Machine-learning estimates, not calculations

Q: What does ML-HSE06 give for the Mn_Si-Si_N complex in β-Si3N4 in P63/m (remark: shallow levels aren't counted)?
A: The position of the -1/-2 level above the VBM is 4.74 eV.

Q: What does surrogate HSE06 give for K on Hf's site next to a vacancy of O in monoclinic HfO2 (remark: shallow levels aren't counted)?
A: The location of ε(+2/+1) above the valence band edge is 0.53 eV.

Task: estimate the ML-HSE06 result for the nearest-neighbour pair of C at a site normally held by O and one F atom in place of a host O atom in bixbyite Sc2O3 (remark: shallow levels aren't counted).
Answer: energy of the +5/+3 transition above the valence band top 2.5 eV

Q: What does ML-HSE06 give for the first-neighbour pair formed by P occupying one O site and a single Ca atom replacing In in bixbyite In2O3 in Ia-3 (remark: shallow levels aren't counted)?
A: The thermodynamic charge transition level (+4/+2) from the valence band is 1.79 eV.

Task: estimate the ML-predicted HSE06 result for Na on the La sublattice adjacent to Nb occupying one La site in hexagonal La2O3 (remark: shallow levels aren't counted).
Answer: -2/-3 level, VBM-referenced 5.17 eV

Q: What does ML-HSE06 give for the Ga_Si-Ni_i complex in 4H-SiC (remark: shallow levels aren't counted)?
A: The E(+1/0) − E_VBM is 0.54 eV.

Q: What does ML-predicted HSE06 give for a complex of a chlorine atom occupying an oxygen site and a Mg_Hf substitution in hafnon (HfSiO4) (remark: shallow levels aren't counted)?
A: The E(0/-1) − E_VBM is 1.02 eV.

Q: What does ML-predicted DFT-HSE06 give for an interstitial Li atom paired with vanadium on a lattice site in Si (remark: shallow levels aren't counted)?
A: The (0/+) donor level above the valence band is 0.51 eV.

Task: estimate the surrogate HSE06 result for one P atom in place of a host N atom adjacent to the Be_Al substitutional defect in w-AlN (remark: shallow levels aren't counted).
Answer: ε(+1/0) above the valence band maximum 1.39 eV

Q: What does ML-predicted HSE06 give for a complex of substitutional Sn on the Al site and the Mn_i defect at nearest-neighbour separation in α-Al2O3 in R-3c (remark: shallow levels aren't counted)?
A: The energy of the +3/+2 transition above the valence band top is 2.85 eV.

Task: estimate the surrogate HSE06 result for Nb occupying one Ga site as a nearest neighbour of a single Zn vacancy in crystalline InGaZnO4, with Ga and Zn ordered in rows (remark: shallow levels aren't counted).
Answer: position of the +1/0 level above the VBM 0.58 eV

Q: What does surrogate HSE06 give for Li on Ti's site next to interstitial Ti in tetragonal SrTiO3 in I4/mcm (remark: shallow levels aren't counted)?
A: The +1/0 level, VBM-referenced is 3.16 eV.

Task: estimate the ML-predicted HSE06 result for the nearest-neighbour pair of the Li_i defect and one C atom in place of a host Si atom in α-quartz SiO2 in P3221 (remark: shallow levels aren't counted).
Answer: transition level above valence band (+1/0) 5.77 eV

Q: What does estimated HSE06 give for the first-neighbour pair formed by Na substituting for Zr and one Y atom in place of a host Zr atom in Hf0.5Zr0.5O2 in hafnia's polar orthorhombic form, with Hf and Zr in alternate (001) planes (remark: shallow levels aren't counted)?
A: The +1/0 thermodynamic level (from VBM) is 0.58 eV.

Q: What does surrogate HSE06 give for a nearest-neighbor pair of interstitial Fe and Sr replacing a Sn atom in rutile SnO2 in P42/mnm (remark: shallow levels aren't counted)?
A: The transition level above valence band (0/-1) is 2.8 eV.

Task: estimate the estimated HSE06 result for a nearest-neighbor pair of a Ni interstitial and Al at a Zn site in ZnTe in F-43m (remark: shallow levels aren't counted).
Answer: transition level above valence band (+2/+1) 0.13 eV

Task: estimate the estimated HSE06 result for Ni substituting for W with the Si_W substitutional defect as its nearest neighbour in 2H-WS2 in P63/mmc (remark: shallow levels aren't counted).
Answer: (-1/-2) level measured from the valence band maximum 0.74 eV

Task: estimate the ML-predicted HSE06 result for Li at a site normally held by Zn and an interstitial C atom on neighbouring sites in zinc-blende ZnSe in F-43m (remark: shallow levels aren't counted).
Answer: transition level above valence band (0/-1) 1.2 eV

Q: What does surrogate HSE06 give for Zn occupying one Zr site immediately neighbouring substitutional Ta on the Zr site in monoclinic ZrO2 in P21/c (remark: shallow levels aren't counted)?
A: The ε(-1/-2) − E_V is 4.99 eV.

Q: What does ML-estimated HSE06 give for the first-neighbour pair formed by a single La atom replacing Ge and one As atom in place of a host Ge atom in rutile GeO2 (remark: shallow levels aren't counted)?
A: The thermodynamic charge transition level (+2/+1) from the valence band is 0.13 eV.

Task: estimate the estimated HSE06 result for a vacancy of In next to interstitial Mn in zinc-blende InP (remark: shallow levels aren't counted).
Answer: location of ε(+1/0) above the valence band edge 0.1 eV

Q: What does ML-estimated HSE06 give for the As_Ti-V_Ti complex in anatase TiO2 (remark: shallow levels aren't counted)?
A: The ε(+2/+1) − E_V is 0.77 eV.

Task: estimate the surrogate HSE06 result for an interstitial Na atom immediately neighbouring the Pd_Ge substitutional defect in SiGe, ordered as zinc blende (the real alloy is random) (remark: shallow levels aren't counted).
Answer: energy of the 0/-1 transition above the valence band top 0.66 eV

Task: estimate the ML-predicted HSE06 result for the first-neighbour pair formed by the S_Se substitutional defect and substitutional Cl on the Se site in bulk 2H-WSe2 (remark: shallow levels aren't counted).
Answer: transition level above valence band (+1/0) 1.27 eV